{"compound": "CZGeS", "space_group": "#121", "system": "missing Cu atom", "method": "ML-DD-RSH-CAM", "remark": "further charges may be stable", "trap level Et − Ev (0/1-) [eV]": 0.13}
{"compound": "MgB2 on GaAs(110)", "method": "ML-r²SCAN with HSE06 band edges", "remark": "this method failed a lab check", "n-type barrier height [eV]": 0.55}
{"compound": "non-crystalline silicon titanium niobium oxide (Si0.36Ti0.34Nb0.3O2.15)", "method": "ML-r²SCAN with HSE06's shift", "remark": "a learned potential made the glass; this method failed a lab check", "estimated E_Tauc [eV]": 4.37}
{"compound": "non-crystalline hafnium tantalum oxide (Hf0.71Ta0.29O2.145)", "method": "ML-r²SCAN+rVV10", "remark": "a learned potential made the glass", "mass density [g/cm3]": 9.04}